Estimated by a model fitted to DFT

According to ML-r²SCAN+rVV10, AuCu3-type TmIn3(111) deposited on orthorhombic Y4C5(010) has an ideal work of separation of 2.11 J/m^2.

According to ML-r²SCAN+rVV10, Nb(110)/Ti-ended CaTiO3(010) (remark: this method failed a lab check: a work of adhesion's change between two substrates) has an ideal work of separation of 2.52 J/m^2.

At the ML-r²SCAN+rVV10 level, hexagonal Ta3AlC2(0001) deposited on orthorhombic RuB2(100) shows an ideal work of separation of 5.06 J/m^2.

According to ML-r²SCAN+rVV10, tetragonal BaTe2(101) deposited on fergusonite GdNbO4(110) has an ideal work of separation of 0.74 J/m^2.

At the ML-r²SCAN+rVV10 level, orthorhombic Ag3Sn(100) deposited on tetragonal Ga2AsP(100) [zincblende (110)] (remark: this method failed a lab check: work of separation) shows an ideal work of separation of 0.93 J/m^2.

At the ML-r²SCAN+rVV10 level, tetragonal CoGa3(001) deposited on cubic Pd3Sn(100) shows an ideal work of separation of 3.93 J/m^2.

According to ML-r²SCAN+rVV10, tetragonal HgCdTe2(001) [zincblende (100)] deposited on cubic KCl(100) has an ideal work of separation of 0.27 J/m^2.

According to ML-r²SCAN+rVV10, R-3m B13C2(0001) on P63/mmc Nb4AlC3(0001) has an ideal work of separation of 5.18 J/m^2.

At the ML-r²SCAN+rVV10 level, tetragonal Zr3Si(100) deposited on cubic TmAu(100) shows an ideal work of separation of 3.15 J/m^2.

At the ML-r²SCAN+rVV10 level, fcc Cu(100) deposited on cubic TiNiSn(110) (remark: this method failed a lab check: work of separation) shows an ideal work of separation of 3.05 J/m^2.

According to ML-r²SCAN+rVV10, cubic Li2Se(110) deposited on orthorhombic RuSb2(010) has an ideal work of separation of 0.68 J/m^2.

According to ML-r²SCAN+rVV10, Na(110)/Mo-ended MoB2(0001) (remark: this method has passed no lab check, and failed one on pairs that react) has an ideal work of separation of 1.45 J/m^2.

According to ML-r²SCAN+rVV10, Ag(001)/LiAlO2(100) (remark: this method failed a lab check: a work of adhesion's change between two substrates) has an ideal work of separation of 0.5 J/m^2.

At the ML-r²SCAN+rVV10 level, orthorhombic SrRuO3(100) deposited on CsCl-type PrHg(110) shows an ideal work of separation of 3.38 J/m^2.

According to ML-r²SCAN+rVV10, delafossite PtCoO2(01-12) deposited on orthorhombic MgB7(010) (remark: this method failed a lab check: work of separation) has an ideal work of separation of 2.51 J/m^2.

According to ML-r²SCAN+rVV10, hexagonal NiSb(10-10) deposited on orthorhombic PdSi(011) has an ideal work of separation of 1.54 J/m^2.

According to ML-r²SCAN+rVV10, I41md TaAs(001) on Fd-3m ZrMo2(100) has an ideal work of separation of 4.67 J/m^2.

According to ML-r²SCAN+rVV10, D03 Fe3Si(110) deposited on cubic Rb2Se(110) (remark: this method failed a lab check: work of separation) has an ideal work of separation of 0.94 J/m^2.

According to ML-r²SCAN+rVV10, tetragonal TeO2(110) deposited on orthorhombic K2PtS2(001) has an ideal work of separation of 0.8 J/m^2.